ML-r²SCAN gives TlTi<sub>8</sub>Se<sub>14</sub>Ca<sub>2</sub>(010) (Pmm2) a γ<sub>surf</sub> of 0.2 J/m2.